A fitted model's guesses for materials that may not exist (not first-principles results).

| compound | space group | system | method | remark | transition level ε(+1/0) measured from the VBM [eV] |
|---|---|---|---|---|---|
| orthorhombic BaCuScSeTe2 | Cmcm, no. 63 | F-on-Te substitution (F_{Te}) | ML-HSE06 hybrid DFT | further charges may be stable | 1.02 |
| monoclinic MgO4Zn3 | Cm, no. 8 | Pr-on-Zn substitution (Pr_{Zn}) | ML-HSE06 hybrid DFT | further charges may be stable; 4f levels left out | 3.05 |
| MgB2C2 | Cmce | Li on Mg's site | ML-HSE06 hybrid DFT | further charges may be stable | 0.01 |
| hexagonal MgO9Sb2Sr3 | P6_3/mmc, no. 194 | W-on-Sb substitution (W_{Sb}) | ML-HSE06 hybrid DFT | further charges may be stable | 3.87 |
| monoclinic BiRuSe | P2_1/c, no. 14 | Li in an interstitial position (Li_{i}) | ML-HSE06 hybrid DFT | further charges may be stable | 0.96 |
| monoclinic MgS3Zn2 | Cc, no. 9 | S on the Zn site (S_{Zn}) | ML-r2SCAN with HSE06 band edges | further charges may be stable | 0.86 |
| triclinic Ag2Co3CuPb2S12Sn | P-1, no. 2 | Sn on the Cu site (Sn_{Cu}) | ML-r2SCAN with HSE06 band edges | further charges may be stable | 0.92 |
| hexagonal dipotassium disulfide (K2S2) | P-62m, no. 189 | Br-on-S substitution (Br_{S}) | ML-DD-RSH-CAM | further charges may be stable | 1.69 |
| hexagonal MoS2Se2W | P-6m2, no. 187 | F-on-S substitution (F_{S}) | ML-HSE06 hybrid DFT | further charges may be stable | 0.51 |
| tetragonal strontium magnesium molybdenum oxide (Sr2MgMoO6) | P4/nmm, no. 129 | vacant O site (Vac_{O}) | ML-r2SCAN with HSE06 band edges | further charges may be stable | 3.14 |
| tetragonal CaCdSe2 | I-42d, no. 122 | Se on the Ca site (Se_{Ca}) | ML-DD-RSH-CAM | further charges may be stable | 1.14 |
| orthorhombic Lu2O5Th | Cmcm, no. 63 | F-on-O substitution (F_{O}) | ML-r2SCAN with HSE06 band edges | further charges may be stable | 4.88 |
| CaAs2Se4 | #166 | europium substitutional on arsenic | ML-r2SCAN with HSE06 band edges | further charges may be stable | 0.33 |
| rhombohedral Bi3InO6 | R-3, no. 148 | vacant O site (Vac_{O}) | ML-DD-RSH-CAM | further charges may be stable | 2.68 |
| monoclinic P2SiSr | P2_1, no. 4 | vacant Si site (Vac_{Si}) | ML-HSE06 hybrid DFT | further charges may be stable | 0.61 |
| cubic AsPPt | P2_13, no. 198 | vacant Pt site (Vac_{Pt}) | ML-r2SCAN with HSE06 band edges | further charges may be stable | 0.20 |
| tetragonal hafnium zirconate (HfZrO4) | I-4m2, no. 119 | interstitial Zr (Zr_{i}) | ML-HSE06 hybrid DFT | further charges may be stable | 4.79 |
| tetragonal Ag2GeMgO4 | I-4, no. 82 | Li in an interstitial position (Li_{i}) | ML-r2SCAN with HSE06 band edges | further charges may be stable | 1.91 |
| monoclinic C6H18N2O6S2Zn | C2/c, no. 15 | Zn on the H site (Zn_{H}) | ML-r2SCAN with HSE06 band edges | further charges may be stable | 3.24 |
| AgWO(BiO4) | C2/c | Bi vacancy | ML-r2SCAN with HSE06 band edges | further charges may be stable | 0.53 |
| orthorhombic Ge2HfN4 | Pbam, no. 55 | N on the Ge site (N_{Ge}) | ML-DD-RSH-CAM | further charges may be stable | 1.56 |
| cubic HgMn3S4 | P-43m, no. 215 | S on the Hg site (S_{Hg}) | ML-HSE06 hybrid DFT | further charges may be stable | 0.63 |
| monoclinic Cd2Mg2Se3Te | C2, no. 5 | Zn-on-Mg substitution (Zn_{Mg}) | ML-r2SCAN+rVV10 with HSE06 band edges | further charges may be stable | 0.01 |
| AlF3 | Cmcm | Si on Al's site | ML-r2SCAN with HSE06 band edges | further charges may be stable | 7.92 |
| orthorhombic Mn2S4Sr | Fdd2, no. 43 | Ga-on-Mn substitution (Ga_{Mn}) | ML-r2SCAN with HSE06 band edges | further charges may be stable | 0.73 |
| tetragonal In2S2Se | I4_1md, no. 109 | S on the Se site (S_{Se}) | ML-r2SCAN+rVV10 with HSE06 band edges | further charges may be stable | 0.16 |
| CaC2 | I4/mmm | B on C's site | ML-r2SCAN with HSE06 band edges | further charges may be stable | 2.57 |
| cubic sodium monosulfide (Na2S) | Fm-3m, no. 225 | Cl-on-S substitution (Cl_{S}) | ML-r2SCAN with HSE06 band edges | further charges may be stable | 3.41 |
| tetragonal Al2As4InSb | I-42m, no. 121 | Al on the In site (Al_{In}) | ML-r2SCAN with HSE06 band edges | further charges may be stable | 0.01 |
| monoclinic S8Sn2Zr3 | C2/m, no. 12 | Ho-on-Zr substitution (Ho_{Zr}) | ML-r2SCAN+rVV10 with HSE06 band edges | further charges may be stable; 4f levels left out | 0.01 |
| Bi23AlGe2O40 | P1 | interstitial H | ML-r2SCAN+rVV10 with HSE06 band edges | further charges may be stable | 3.01 |
| monoclinic Mg2SeTe | Cm, no. 8 | Pm-on-Mg substitution (Pm_{Mg}) | ML-HSE06 hybrid DFT | further charges may be stable; 4f levels left out | 2.58 |